Machine-learning estimates, not calculations

We ran ML-predicted r2SCAN+rVV10 on Im-3m Nb(110) on I4/mmm Y2BiO2(103) and found that its work of separation is 2.2 J/m².

We ran ML-predicted r2SCAN+rVV10 on Fddd TiSi2(111) on P4/mmm TiAl(001) and found that its work of separation is 4.2 J/m².